Machine-learning estimates, not calculations

Crystal, Method, Remark, Work of separation [J/m2]
Li (110) on CaNb₂O₄ (010), ML-estimated r2SCAN+rVV10, this method failed a lab check: work of separation, 0.8
Cu₃Au (111)/layered boron nitride-type BN (0001) interface, ML-estimated r2SCAN+rVV10, this method failed its lab check, 0.5
Cmcm ScGe2(010) on Fm-3m LuS(100), ML-estimated r2SCAN+rVV10, -, 2.7
P6/mmm YGa2(10-11) on P21/c As2S3(010), ML-estimated r2SCAN+rVV10, this method failed a lab check: work of separation, 1.1
TiIr₃ (111) on Sr₂ZnN₂ (001), ML-estimated r2SCAN+rVV10, this method failed a lab check: work of separation, 1.2
P6/mmm ThNi2(10-10) on Pm-3n W(100), ML-estimated r2SCAN+rVV10, -, 5.4
P42/mnm CrO2(101) on Pnma PdSi(101), ML-estimated r2SCAN+rVV10, -, 1.8
FeB (001) on tetragonal GeO₂ (100), ML-estimated r2SCAN+rVV10, this method failed a lab check: work of separation, 1.4
CuPd (110)/WSi₂ (110) interface, ML-estimated r2SCAN+rVV10, "this method has passed no lab check, and failed one on pairs that react", 3.9
ZrH₂ (101) on Pd₃P₂S₈ (0001), ML-estimated r2SCAN+rVV10, this method failed a lab check: work of separation, 0.5
Fe (110)/NiSi₂ (111) interface, ML-estimated r2SCAN+rVV10, "this method has passed no lab check, and failed one on pairs that react", 3.6
Be (0001)/VSi₂ (0001) interface, ML-estimated r2SCAN+rVV10, "this method has passed no lab check, and failed one on pairs that react", 2.9
V₅Si₃ (100) on SiO₂ (001) (I-42d), ML-estimated r2SCAN+rVV10, this method failed a lab check: work of separation, 3.2
Nb₄N₅ (001) on AcOCl (001), ML-estimated r2SCAN+rVV10, this method failed a lab check: work of separation, 0.4
P21/c MoO2(010) on Pm-3m ScAl3(111), ML-estimated r2SCAN+rVV10, -, 2.7
AlB2-type YSi₂ (11-20) on hexagonal CdS (10-10), ML-estimated r2SCAN+rVV10, this method failed a lab check: work of separation, 0.9